Estimates, from a fitted model

We study EuHg₂As₂, whose ML-estimated volume per atom V₀ is 25.2 Å³.
Here, Hg₃MoO₆ has an ML-estimated hardness H of 2.08 GPa.
Here, KTe₂Br₅ (I4/mcm, tetragonal) has an ML-estimated C11 of 23.6 GPa.
What's the ML-estimated coefficient of linear thermal expansion of SrTb0.8Fe0.2O3? It's 10.1 10⁻⁶ K⁻¹.
Meanwhile, the ML-estimated volume per atom V₀ of CsCuWO3 [Cmcm] is 14.0 Å³.
By comparison, the ML-estimated band gap energy of Mg₁.₀₀₇S₀.₈₅₀₅Se₀.₀₉₄₅Sb₀.₀₄₉ is 3.82 eV.
Does anyone have the ML-estimated band gap of CsZnPS₄ handy?
It's 3.7 eV.
YIn₂ (space group P6₃/mmc, hexagonal) (room temperature) — ML-estimated heat of formation: -0.57 eV/atom
The ML-estimated bulk modulus of Zn₆ZrGe₄O₁₆ is roughly 78 gigapascals.
Table 1. Selected properties of La₀.₈₄₅₅Eu₀.₀₄₄₅Os₄Bi₁₂.₀₂ [Im3̄, cubic]. ML-estimated a lattice parameter: 0.938 nm
Furthermore, Rb2ZnSi3Se8 exhibits an ML-estimated band-gap energy of 2.94 electron volts.
# ML-estimated lattice thermal conductivity of RuGa₂.₉₁P₀.₀₉: 2.49 W/(m K)